At the ML-r2SCAN level, CaO8P2W [C2/c] shows a highest longitudinal phonon frequency at gamma of 1231 cm-1.